{"compound": "orthorhombic LaInO3(100)/t-HfO2(100), lattice match 2", "method": "ML-r2SCAN+rVV10 with HSE06 band edges", "valence band offset ΔEv (positive if lower in HfO2) [eV]": 0.07}